Estimates, from a fitted model

For each compound: ML-estimated Debye θ [K]; ML-estimated mean atomic volume [Å³]
Sc₂H₂C, 653 10.8
Ca₂Mo₃C (space group P4₁32), 311 18.0
Re₇Zn₃, 364 14.7
Sr2NiSO6, 406 12.1
Lu0.34Sc0.66MnSi, 419 16.5
Te3CoRh, 216 21
Cd₀.₅Zn₀.₅ (space group P6₃/mmc), 247 18.5
LiSn₂Rh, 274 17.3